Surrogate-model predictions

Within ML-predicted HSE06, vanadium incorporated on the Si sublattice next to Bi incorporated on the Si sublattice in 4H-SiC is found to have a binding energy (positive if they attract) (Bi_Si(+1) + vanadium_Si(0) → Bi_Si–vanadium_Si(+1)) of 0.23 eV.
Within ML-HSE06, the (v_Si–Al_Si) defect complex in diamond cubic Si (Fd-3m, no. 227) (remark: shallow levels aren't counted) is found to have a transition level below conduction band (-1/-2) of 0.06 eV.